Estimates from a network trained on simulations for known or invented materials

- CaIn$_{2}$Se$_{4}$ [I422]: ML-r2SCAN+rVV10 valence-band hole effective mass 0.8 m_0